Predictions of a model fitted to DFT for real and hypothetical materials:

We ran ML-r2SCAN+U on a (31-1) slab of monoclinic Rb2LiRuCl6 (C2/m) and found that its surface energy γ is 0.2 J/m^2.